Estimates, from a fitted model

Columns: ML-estimated volume per atom V₀ [Å³]; ML-estimated Youngs modulus [GPa]; ML-estimated Debye temperature [K]
MgZnSiHO5 10.09, 140, 553
W$_2$Ag$_2$CrO$_{10}$ (space group P2$_1$/c) 13.00, 62, 255
Ca$_3$Sb$_8$Pd$_4$ (space group Pbam) 23.7, 68, 216
TbCa0.75ZnB4.25O10 9.55, 210, 643
ScTb3S6 21.4, 100, 305
K2Be2Zn2Ge3O11 13.25, 90, 414
ReFeCl$_5$ 24.9, 21, 157
ReNd$_3$O$_8$ 13.53, 160, 386
K3.97Rb0.03PO5 16.84, 41, 321
BiHg$_3$AsS$_3$ 24.8, 31, 135
LuSeBrO$_3$ 18.72, 53, 222
TeH2Rh2SeO9 11.71, 80, 331
HoSiAu (space group P-6m2) 19.54, 150, 302
Hf$_2$NdSO$_6$ 13.82, 150, 376
AuSe$_4$Cl$_4$ 27.9, 15, 127
Fe$_2$Sr$_2$GeO$_7$ 13.87, 110, 418
H$_2$O$_8$Os$_3$S$_2$Tl$_8$ 19.91, 27, 135
CaV$_{0.99}$Te$_{0.01}$NiP$_2$O$_9$ (space group Pnma) 11.57, 140, 539
RuNiLa$_2$S$_6$ 19.46, 90, 295
H$_4$IC$_4$Br$_2$N 16.63, 13, 169
Co$_3$Al$_8$MgO$_{16}$ (space group Fd$\bar{3}$m) 9.50, 260, 781
NdHWO4 11.96, 140, 368
Rb2Sn0.95In0.05I5.95 42.9, 13, 101
Br2CO 24.9, 11, 128
Tl2Sb2P7HO24 13.87, 63, 345
AgCs$_2$P 34.5, 21, 128
LiH$_3$C$_3$N$_3$O$_3$F 10.04, 32, 376
Gd$_2$GeTi$_2$ (space group Fdd2) 22.4, 100, 273
Y4C5 15.44, 160, 494
Mo$_3$GdB$_2$ 14.04, 270, 439
Ti2BP3O12 12.42, 110, 538
Sc$_2$Si$_2$PbO$_8$ 12.36, 160, 496